Learned estimates of DFT results for real and hypothetical materials (not calculations)

With ML-r2SCAN with HSE06 band edges, we obtain for Rh2P on InGaP2(001) (remark: this method failed a lab check) an electron barrier of 0.8 eV.
With ML-r2SCAN with HSE06 band edges, we obtain for the N-terminated diamond(110)/PdCu interface (remark: this method failed a lab check) an electron barrier of 2.4 eV.
With ML-r2SCAN with HSE06 band edges, we obtain for the AlN(0001)/Co2Si interface (remark: this method failed a lab check) an electron barrier of 2.5 eV.
Calculations on the AlGaN2(000-1)/TiZn3 interface with ML-r2SCAN with HSE06 band edges (remark: this method failed a lab check) yield an electron barrier of 1.9 eV.